Estimates, from a fitted model

compound | ML-estimated lattice parameter a [Å]
KCo0.07Fe1.93As2 (I4/mmm, no. 139) 3.846
KGdSe2 (R-3m, no. 166) 4.217
Ba3NdFe4O12 (Im-3, no. 204) 5.001
Ag3TaF8 (I4/mmm, no. 139) 5.570
pyrochlore Pr2Pt2O7 10.29
Li1.3Mn3Ni1.7O8 (P4332, no. 212) 7.81
Li2SiMoO6 (R3, no. 146) 5.588
Eu3Fe3.5Sm1.5O12 (Ia-3d, no. 230) 8.85
P63/mcm Mn0.03Zr4.97GaSn3 8.67
SrAg9Si4 (I4/mcm, no. 140) 8.91
Eu0.53Ca0.47Co1.085Pd0.785As2 (I4/mmm, no. 139) 4.386
ReS2Cl12 (R-3c, no. 167) 11.43
TmInGa (P-62m, no. 189) 5.759
PbTi0.1Sn0.9O3 (P4mm, no. 99) 4.241
EuTlAgSnTe4 (I-4, no. 82) 8.39
HoCu2C2 (P4/mbm, no. 127) 3.797
Cl3Cs13N10P4 (Fm-3m, no. 225) 10.47
Eu0.9Sr0.1Pb3 (R-3m, no. 166) 6.024
I41/amd NdInN2 4.763